Machine-learning estimates, not calculations

## 4H-SiC (P6_3mc), Ge–Cu complex (Ge_C–Cu_i)
ML-estimated HSE06 results
Eb for neutral defects (positive means attraction): 0.27 eV

## InGaZnO4 (P2/m), Ba–Sn complex (Ba_In–Sn_Ga), compositionally ordered alloy
ML-predicted HSE06 results
Eb for Ba_In^{×} + Sn_Ga^{•} → (Ba_In–Sn_Ga)^{•} (positive means attraction): 0.07 eV